Wherever a method is named below, the value is a machine-learned estimate of what it would give, not a calculation or measurement. Some random noise has been added.

The surrogate HSE06 prediction for the defect-defect binding energy of the Al_i defect paired with the N_i defect at nearest-neighbour distance in silicon (remark: all defects neutral) is 2.7 eV.
We consider Cl at an interstitial site held at the vacancy-dopant cluster In2V in Si, for which the surrogate HSE06 trap binding energy (last interstitial only, all species neutral, positive if trapped) is 3.80 eV.
At the surrogate HSE06 level, the neutral-pair binding energy for SiGe, ordered as zinc blende (the real alloy is random) with Br substituting for Si sitting right next to substitutional Cd on the Ge site is 2.8 eV.
As for the Li interstitial held at the vacancy-dopant cluster NV in silicon, the capture energy (drop in energy on adding one neutral interstitial to the neutral cluster) with surrogate HSE06 comes out at 2.5 eV.
For SiGe, ordered as zinc blende (the real alloy is random) with a single N atom replacing Ge sitting right next to Au at a site normally held by Ge, the surrogate HSE06 association energy (energy released on pairing, with all species neutral) is 1.0 eV.
At the surrogate HSE06 level, the pair stabilization energy (energy saved by combining two neutral defects into a neutral complex) for a single Ru atom replacing Ge paired with one Ca atom in place of a host Ge atom at nearest-neighbour distance in SiGe, ordered as zinc blende (the real alloy is random) is 0.90 eV.
The surrogate HSE06 functional places the trapping energy (energy released when the neutral cluster binds one more neutral interstitial) for Sc at an interstitial site trapped by the vacancy-dopant cluster As4V in Si at 2.52 eV.
The surrogate HSE06 value of the neutral-pair binding energy (positive when the pair is more stable than its separate neutral parts) for the 1NN complex of one Na atom in place of a host Ge atom with Nb at an interstitial site in germanium is 2.6 eV.
Evaluating the pair binding strength (energy by which the neutral pair lies below its separate neutral constituents) for interstitial S next to Zn occupying one Si site in SiGe, ordered as zinc blende (the real alloy is random) with surrogate HSE06 gives about 0.92 eV.
In surrogate HSE06, the attachment energy (one extra neutral interstitial joining a neutral cluster, positive if bound) associated with the complex formed when an interstitial N atom joins the In4V complex in Si (Fd-3m) is 1.50 eV.
For substitutional Sn on the Si site immediately neighbouring the Fe-on-Si substitution in Si, the neutral complex binding energy at the surrogate HSE06 level of theory is -0.2 eV.
